SiO2/HfO2 (amorphous, oxide dipole layer with Sn/Zr = 75/25) was studied in ML-r²SCAN (remark: a learned potential made the glass; this method failed a lab check; the HfO2 is largely crystalline), where its threshold shift equals -0.057 V.